These calculated values have been blurred a little, so none is exact

C occupying one P site with Be at a site normally held by In as its nearest neighbour in zinc-blende InP [F-43m] was studied in approximate HSE06, where its complex binding energy for total charge -2 equals -0.2 eV.
Within approximate HSE06, substitutional Ga on the As site as a nearest neighbour of the V_As defect in zinc-blende GaAs (remark: Ga_As–v_As can rearrange into a lower defect; v_As can rearrange into a lower defect) is found to have an energy lowering upon pairing, Ga_As(-1) + v_As(+1) → Ga_As–v_As(0) of 0.4 eV.
Within approximate HSE06, the C_O-Ti_Hf pair in polar orthorhombic HfO2 is found to have a binding energy associated with C_O(-2) + Ti_Hf(0) → C_O–Ti_Hf(-2) of 0.6 eV.
Within approximate HSE06, C on Al's site next to Si on Al's site in α-Al2O3 [R-3c] (remark: C_Al–Si_Al(-4) can rearrange into a lower defect; C_Al–Si_Al(-4) has rearranged away from the named sites; the host may rearrange around C_Al–Si_Al(-4); C_Al–Si_Al(-4) may not be converged; the host may rearrange around C_Al(-3)) is found to have a binding energy for C_Al(-3) + Si_Al(-1) → C_Al–Si_Al(-4) of 3.03 eV.
A complex of a Mg_In substitution and W substituting for In in bixbyite In2O3 [Ia-3] was studied in approximate HSE06, where its binding energy for all-neutral constituents equals 2.94 eV.